These calculated values have been blurred a little, so none is exact.

Checked the approximate DFT-r2SCAN E(impurity in Si₀.₅Ge₀.₅) − E(impurity in Si) for interfacial Li_i in Si₀.₅Ge₀.₅/Si(110) (1.19 x 10^14 cm^-2) (remark: the alloy is an ordered stand-in) and got -0.12 eV.
Approximate DFT-HSE06 predicts the E(impurity in GaAs) − E(impurity in Ge) for interfacial Na_i in GaAs/Ge(110) (1.46 x 10^14 cm^-2) to be 0.0 eV.
Result for B replacing Ge or Si at the interface between Ge and the Si(001) substrate (1.69 x 10^14 cm^-2), approximate DFT-HSE06 level, impurity energy in bulk germanium relative to bulk silicon: about -0.52 eV.
The value we adopt for the approximate DFT-r2SCAN E(impurity in Si₀.₅Ge₀.₅) − E(impurity in Ge) of substitutional Mg on Ge or Si sites at the Si₀.₅Ge₀.₅/Ge(001) interface (1.55 x 10^14 cm^-2) (remark: the alloy is an ordered stand-in) is 0.43 eV.
The predicted energy change on moving the impurity from the interior of GaAs to the interior of In₀.₂₅Ga₀.₇₅As for Be in place of Ga or In at the interface of In0.25Ga0.75As on GaAs(001) (1.56×10¹⁴ per cm²), using approximate DFT-r2SCAN, is about -0.13 eV.
In this work, the energy change on moving the impurity from the interior of In₀.₅Ga₀.₅P to the interior of In₀.₅Al₀.₅P for Cl as an interstitial at the interface of In0.5Al0.5P on In0.5Ga0.5P(001) (1.55×10¹⁴ per cm²) at the approximate DFT-HSE06 level is -0.18 eV.
In approximate DFT-r2SCAN, the E(impurity in Si₀.₇₅Ge₀.₂₅) − E(impurity in Si) associated with substitutional N on Ge or Si sites at the Si₀.₇₅Ge₀.₂₅/Si(001) interface (1.69 x 10^14 cm^-2) (remark: another sort of site lies lower; the alloy is an ordered stand-in; a nearly equal site gives another shift) is about -0.11 eV.
Approximate DFT-HSE06 E(impurity in Si₀.₅Ge₀.₅) − E(impurity in Si) for substitutional Se on Ge or Si sites at the Si₀.₅Ge₀.₅/Si(001) interface (1.69 x 10^14 cm^-2) (remark: the alloy is an ordered stand-in): 0.0 eV.
The table lists the approximate DFT-HSE06 energy change on moving the impurity from the interior of GaN to the interior of In₀.₂₅Ga₀.₇₅N for Sb substituting for N at the In₀.₂₅Ga₀.₇₅N/GaN(0001) heterointerface (2.85 x 10^14 cm^-2) as about -0.39 eV.
Evaluating the E(impurity in Si₀.₅Ge₀.₅) − E(impurity in Ge) for interfacial Cl_i in Si₀.₅Ge₀.₅/Ge(001) (1.55 x 10^14 cm^-2) (remark: the alloy is an ordered stand-in) with approximate DFT-HSE06 gives -0.3 eV.
